Machine-learning estimates, not calculations

Crystal & Method & Remark & Work of separation [J/m²] \\
\hline
SrHg(100) on top of InN(10$\bar{1}$0) & ML-predicted r²SCAN+rVV10 & this method failed a lab check: work of separation & 1.88 \\